The numbers that follow are not calculations or measurements: all are machine-learned estimates of what the specified method would give. Some random noise has been added.

With exchange and correlation described by ML-r2SCAN+rVV10, the relaxed adhesion energy (work per area to split the interface, minimized over which surface keeps the impurity) for GeO$_{2}$ (0001) (quartz structure) coated with Ru (0001), with 1.2e15 B atoms per square centimetre at the boundary (remark: this method failed a lab check: a work of adhesion's change between two substrates) is 1.3 J/m².
ML-HSE06 association energy for neutral pair from neutral constituents (positive = bound) for a Co–F defect pair (Co_i–F_i) in fluorite CaF2: about 5.7 eV.
The dopant segregation energy (positive if the dopant prefers the semiconductor interior to every interface site) for substitutional Sb on the Si site at the buried interface of YIn$_{3}$-covered Si (100) (remark: an idealized interface), according to ML-r²SCAN, is -1.70 eV.
We consider CdF$_{2}$ (111) (fluorite structure) covered first with Ti at 1.17 monolayer coverage and then with Ag (001) (remark: not checked against measurements), for which the ML-r²SCAN relaxed work of separation (cost per unit area of detaching the film, with the impurity on the more favourable face) is 1.50 J/m².
Based on ML-r²SCAN, the relaxed separation work (lower of the values for leaving the impurity on the film or on the substrate) for Na (110) on B-terminated ZrB$_{2}$ (0001) (aluminium diboride structure) with a sheet density of 1.2e15 O atoms per cm² between them (remark: not checked against measurements) is estimated at about 1.74 J/m².
Next is the vacancy–antimony complex (V_{N}–Sb_{N}) in AlN, where ML-HSE06 puts the binding energy (positive if they attract) (between neutral defects) at 1.4 eV.
[ML-r²SCAN] The relaxed adhesion energy (work per area to split the interface, minimized over which surface keeps the impurity) for the Au (001)/NiSi (011) (MnP structure) interface after the addition of H at 5.0 atoms per nm² (remark: not checked against measurements) is 1.6 J/m².
Within the ML-r²SCAN approximation, the solute segregation energy (energy with the dopant at its preferred interface site less that with it in the semiconductor) for an interface between Gd and Si (100) containing the Cu interstitial (remark: an idealized interface) takes the value about -1.2 eV.
The ML-HSE06 functional places the binding energy of the complex (neutral pair from neutral constituents, > 0 is attractive) for a vacancy of Si next to interstitial vanadium in zinc-blende SiGe (F-43m, an ordered alloy) at 2.85 eV.
Note on one Cu atom in an interstitial position at the buried interface of TaGe$_{2}$-covered Si (100) (remark: an idealized interface): dopant segregation energy with ML-r²SCAN is -1.23 eV.
The predicted association energy for neutral defects (isolated defects minus complex) for Zn on Ge's site next to interstitial Hf in zinc-blende SiGe (F-43m, an ordered alloy), using ML-HSE06, is 2.4 eV.
For the binding energy of the complex for neutral defects (isolated defects minus complex) for a defect pair of an interstitial C atom and Si-site In (C_i–In_Si) in zinc-blende Si0.5Ge0.5 (an ordered alloy), the ML-HSE06 value is about 0.9 eV.
Within ML-HSE06, the attachment energy (one extra neutral interstitial joining a neutral cluster, positive if bound) for a single InV defect in α-germanium after capturing one H atom in an interstitial position comes to about 1.67 eV.
ML-r²SCAN predicts the work of separation after relaxation for the Ir (111)/YTaO$_{4}$ (010) (M′-fergusonite structure) junction incorporating Cl at a dose of 5.0e14 cm^-2 (remark: not checked against measurements) to be 0.1 J/m².
Our ML-r2SCAN+rVV10 estimate of the work of separation (relaxed, with the impurity staying on whichever surface gives the lower energy) for Hf (0001) on Pd$_{2}$Si (11-21) (Fe2P structure) with 4.7e14 atoms/cm² of F trapped beneath the film (remark: this method has passed no lab check, and failed one on pairs that react) is 1.8 J/m².
